Estimates, from a fitted model

Answer: the room-temperature ML-estimated Debye temperature of Zr2ErSi2 is 387 K.

Answer: the room-temperature ML-estimated Debye temperature of SnMgAs2 is 239 K.

Answer: the room-temperature ML-estimated Debye temperature of IrGd3P is 199 K.

Answer: the room-temperature ML-estimated Debye temperature of Ta0.729Cu0.081CoSb is 208 K.

Answer: the room-temperature ML-estimated Debye temperature of Tl0.9Ge0.1 is 85.8 K.

Answer: the room-temperature ML-estimated Debye temperature of In3ErI9Cl3 is 103 K.